Approximate values: calculated results with some random noise added.

Question: For the C–Be complex (C_{B}–Be_{B}) in cubic BN, what is the complex binding energy (positive means attraction) for (Be_{B}-C_{B}) (q = -2) from Be_{B} (q = -1) + C_{B} (q = -1) in approximate HSE? Answer: about 0.22 eV.
For a system consisting of the Ge–Al complex (Ge_{C}–Al_{C}) in diamond (C), the approximate r²SCAN complex binding energy (positive means attraction) for (Al_{C}-Ge_{C}) (q = 0) from Al_{C} (q = 0) + Ge_{C} (q = 0) is -0.96 eV.
If you need the complex binding energy (positive means attraction) for (Ca_{Al}-Ge_{Al}) (q = +2) from Ca_{Al} (q = +1) + Ge_{Al} (q = +1) for the Ge–Ca complex (Ge_{Al}–Ca_{Al}) in AlN, approximate r²SCAN gives about 0.26 eV.
With approximate r²SCAN, the complex binding energy (positive means attraction) for (F_{O}-La_{Zr}) (q = +1) from F_{O} (q = +1) + La_{Zr} (q = 0) for the La–F complex (La_{Zr}–F_{O}) in HfZrO4 (Pc, ordered alloy structure) is 0.2 eV.
According to approximate HSE, the complex binding energy (positive means attraction) for (N_{O}-H_{i}) (q = +4) from N_{O} (q = +3) + H_{i} (q = +1) for the H–N complex (H_{i}–N_{O}) in rutile GeO2 (P4_2/mnm) (remark: N_O–H_i(+4) may not be converged) equals about -0.4 eV.
For La on Sr's site next to a vacancy of Ti in tetragonal SrTiO3 (I4/mcm) (remark: sensitive to the host's soft mode; the perfect host can distort, which the reference lacks; La_Sr–v_Ti can rearrange into a lower defect; v_Ti can rearrange into a lower defect), the approximate r²SCAN complex binding energy (positive means attraction) for (La_{Sr}-V_{Ti}) (q = -3) from La_{Sr} (q = +1) + V_{Ti} (q = -4) is about 0.0 eV.
Result for the P–C complex (P_{Si}–C_{N}) in β-Si3N4 (P6_3/m), approximate PBE0 level, complex binding energy (positive means attraction) for (C_{N}-P_{Si}) (q = 0) from C_{N} (q = -1) + P_{Si} (q = +1): 1.66 eV.
Within approximate PBE0, the complex binding energy (positive means attraction) for (Li_{Ga}-Zr_{Ga}) (q = 0) from Li_{Ga} (q = -1) + Zr_{Ga} (q = +1) for Li on Ga's site next to Zr on Ga's site in β-Ga2O3 (C2/m) comes to about 0.78 eV.
